Approximate values from a learned model for known or invented materials (not calculations)

ML-r2SCAN+rVV10 shifted to the HSE06 gap gives Sr2Be6Si2P2S5 (space group P-1) an onset of direct absorption at 1 per μm of 2.1 eV. ML-r2SCAN+rVV10 shifted to the HSE06 gap predicts that Li2LaScTe4 (space group P2/m) has an onset of direct absorption at 1 per μm of 2.0 eV. ML-r2SCAN+rVV10 shifted to the HSE06 gap gives BaSrMgAs2 (space group Cmc21) an onset of direct absorption at 1 per μm of 1.8 eV. ML-r2SCAN shifted to the HSE06 gap gives AcMgPO (space group P4/nmm) an onset of direct absorption at 1 per μm of 2.8 eV. ML-r2SCAN shifted to the HSE06 gap predicts that FrHS2O7 (space group P-1) has an onset of direct absorption at 1 per μm of 8.4 eV. ML-r2SCAN shifted to the HSE06 gap gives Na4LiIO6 (space group C2/m) an onset of direct absorption at 1 per μm of 4.8 eV. ML-r2SCAN+U shifted to the HSE06 gap predicts that Ta3SbO8F4 (space group C2/c) has an onset of direct absorption at 1 per μm of 5.0 eV. ML-r2SCAN+rVV10 shifted to the HSE06 gap gives BaCu2PSe2S2 (space group C2) an onset of direct absorption at 1 per μm of 2.2 eV. ML-r2SCAN+rVV10 shifted to the HSE06 gap predicts that Cs2TaI5Cl (space group I4mm) has an onset of direct absorption at 1 per μm of 1.9 eV. ML-r2SCAN shifted to the HSE06 gap + SOC gives TaWIO6 (space group P-31c) an onset of direct absorption at 1 per μm of 2.0 eV. ML-r2SCAN+rVV10 shifted to the HSE06 gap gives K5TlCl6 (space group C2/m) an onset of direct absorption at 1 per μm of 5.6 eV. ML-r2SCAN+rVV10 shifted to the HSE06 gap gives Rb2AgNbS4 (space group Fddd) an onset of direct absorption at 1 per μm of 3.3 eV. ML-r2SCAN+rVV10 shifted to the HSE06 gap gives C24H18Cl4Y2O8 (space group P-1) an onset of direct absorption at 1 per μm of 4.1 eV. ML-r2SCAN shifted to the HSE06 gap gives TaO(PO4) (space group Cc) an onset of direct absorption at 1 per μm of 5.5 eV. ML-r2SCAN shifted to the HSE06 gap + SOC gives BiPtSbO6 (space group P-31c) an onset of direct absorption at 1 per μm of 2.8 eV. ML-r2SCAN+U shifted to the HSE06 gap predicts that Fe2Sb3Rh3O12 (space group Cmc21) has an onset of direct absorption at 1 per μm of 2.2 eV. ML-r2SCAN+rVV10 shifted to the HSE06 gap gives KUH2Br8 (space group P-1) an onset of direct absorption at 1 per μm of 3.5 eV. ML-r2SCAN+U shifted to the HSE06 gap predicts that NaTiO(SeO4) (space group P21/c) has an onset of direct absorption at 1 per μm of 3.4 eV. ML-r2SCAN+rVV10 shifted to the HSE06 gap gives CsRbSBr2Cl4 (space group P-1) an onset of direct absorption at 1 per μm of 3.1 eV. ML-r2SCAN shifted to the HSE06 gap gives NaK6NbO6 (space group R-3m) an onset of direct absorption at 1 per μm of 4.4 eV. ML-r2SCAN+rVV10 shifted to the HSE06 gap predicts that BaTcO4I (space group C2/m) has an onset of direct absorption at 1 per μm of 1.8 eV. ML-r2SCAN shifted to the HSE06 gap predicts that ScAl3Ga3BiO12 (space group P-3m1) has an onset of direct absorption at 1 per μm of 4.8 eV. ML-r2SCAN+U shifted to the HSE06 gap gives NiSe2O5 (space group Pbcn) an onset of direct absorption at 1 per μm of 4.5 eV. ML-r2SCAN shifted to the HSE06 gap + SOC gives WOF4 (space group R3m) an onset of direct absorption at 1 per μm of 5.8 eV.